Estimates for ideal, clean interfaces

Within estimated r²SCAN+rVV10, MgSiN2(010) (Pna21) with a Ru(10-11) (P63/mmc) overlayer (remark: this method failed a lab check: work of separation) is found to have a work of separation W_sep of 2.51 J m-2. Within estimated r²SCAN+rVV10, Fm-3m TaN(100) on Pnma YAlO3(001) (remark: this method failed a lab check: work of separation) is found to have a work of separation W_sep of 1.48 J m-2. Within estimated r²SCAN+rVV10, CdZnTe2(100) (P-4m2) [zincblende (110)] with a PtSn2(110) (Fm-3m) overlayer (remark: this method failed a lab check: work of separation) is found to have a work of separation W_sep of 0.64 J m-2. Within estimated r²SCAN+rVV10, SrBi2O4(100) (C2/m) with a Ca2Nb2O7(110) (Fd-3m) overlayer is found to have a work of separation W_sep of 0.51 J m-2.